Estimated by a model fitted to DFT

Crystal & Method & Remark & Work of separation [J/m²] \\
\hline
P4/mmm TiAl(110) on R3m BaTiO3(11-20) & ML-estimated r2SCAN+rVV10 & this method failed a lab check: work of separation & 1.6 \\
ZrN(100) (Fm$\bar{3}$m)/FeNi$_3$(100) (Pm$\bar{3}$m) stack & ML-estimated r2SCAN+rVV10 & - & 3.1 \\
I4/mmm Rb2HgO2(101) on P4/nmm BiOBr(001) & ML-estimated r2SCAN+rVV10 & - & 0.2 \\
Pm-3m YbPd(110) on P4/nmm InBi(001) & ML-estimated r2SCAN+rVV10 & - & 1.5 \\
Zr$_3$AlN(001) (Cmcm)/CaPdF$_6$(01$\bar{1}$2) (R$\bar{3}$) stack & ML-estimated r2SCAN+rVV10 & this method failed a lab check: work of separation & 6.9 \\
BP(111)A (F$\bar{4}$3m)/CdCl$_2$(0001) (R$\bar{3}$m) stack & ML-estimated r2SCAN+rVV10 & - & 0.8 \\
RhTe(10$\bar{1}$1) (P6$_3$/mmc)/KN$_3$(100) (I4/mcm) stack & ML-estimated r2SCAN+rVV10 & this method failed a lab check: work of separation & 0.3 \\
P42/n Ag4SiO4(101) on Fm-3m Li2Se(111) & ML-estimated r2SCAN+rVV10 & - & 1.4 \\
BN(0001) (P6$_3$/mmc)/Bi$_4$Te$_3$(10$\bar{1}$4) (R$\bar{3}$m) stack & ML-estimated r2SCAN+rVV10 & - & 0.2 \\
Zr(0001) (P6$_3$/mmc)/MgAl$_2$C$_2$(10$\bar{1}$1) (P$\bar{3}$m1) stack & ML-estimated r2SCAN+rVV10 & this method failed a lab check: work of separation & 2.4 \\
Pt$_2$Ge$_3$(100) (Pnma)/Nb$_2$AlC(10$\bar{1}$0) (P6$_3$/mmc) stack & ML-estimated r2SCAN+rVV10 & - & 2.5 \\
NiMnSb(110) (F$\bar{4}$3m)/YGe(111) (Cmcm) stack & ML-estimated r2SCAN+rVV10 & - & 1.9 \\